{"compound": "K2SnAs2", "space_group": "Ibam", "system": "at 300 K", "method": "ML-r²SCAN+rVV10", "lattice contribution to thermal conductivity in the isotopically pure limit [W/mK]": 1.06}
{"compound": "ZrO₂ with a crystalline Nb₃MoN₄ metal gate, interfacial oxygen 2 nm⁻²", "method": "ML-r²SCAN", "remark": "a learned potential made the glass; this method failed a lab check", "effective workfunction Φ_eff [eV]": 4.18}